Calculated results with some random noise added

## monoclinic ZrO2, Ge on Zr's site next to a vacancy of Zr
approximate HSE06 results
remark: the host may rearrange around Ge_Zr–v_Zr(0); the host may rearrange around v_Zr(0); v_Zr can rearrange into a lower defect
E_B (neutral): 1.1 eV

## monoclinic HfO2, In in place of one Hf atom
approximate HSE06 results
0/-1 ionization level above the VBM: 1.05 eV

## HfZrO4 [Pc], interstitial N atoms, q = -3, ordered ferroelectric
approximate r2SCAN results
migration barrier (along [1 0 0]): 1.14 eV

## Al2O3, Si on interstitial sites, q = 0, θ-phase
approximate HSE06 results
kinetic barrier to long-range diffusion (along [0 1 0]): 0.32 eV

## diamond cubic Si [Fd-3m], F_i interstitial beside tin replacing a silicon atom
approximate HSE06 results
binding energy with pair and constituents neutral: 0.03 eV

## monoclinic Ga2O3, single O interstitial with F substituting for O as its nearest neighbour
approximate HSE06 results
remark: the host may rearrange around F_O–O_i(+1); F_O–O_i(-1) has rearranged away from the named sites
transition level below conduction band (+1/-1): 2.29 eV

## 4H-SiC, Ge on Si's site next to S on C's site
approximate HSE06 results
complex binding energy for total charge +1: -0.25 eV

## α-quartz SiO2, interstitial H atom next to the As_Si substitutional defect
approximate HSE06 results
stabilization energy of the pair in As_Si(-1) + H_i(-1) → As_Si–H_i(-2): -0.44 eV

## bixbyite In2O3, indium vacancy next to interstitial hydrogen
approximate HSE06 results
remark: the host may rearrange around v_In–H_i(+1)
transition level above valence band (+1/-2): 1.45 eV

## wurtzite GaN [P63mc], nearest-neighbor pair of Li substituting for Ga and a C atom occupying a N site
approximate HSE06 results
remark: C_N–Li_Ga can rearrange into a lower defect
binding energy when E_F lies at the conduction band's bottom: -1.59 eV

## crystalline InGaZnO4, with Ga and Zn ordered in rows, V_Zn vacancy beside aluminum at a gallium site
approximate HSE06 results
remark: the host may rearrange around Al_Ga–v_Zn(+1); a lower state of Al_Ga–v_Zn(+1) may be missing; Al_Ga–v_Zn can rearrange into a lower defect
energy of the +1/-2 transition above the valence band top: 1.17 eV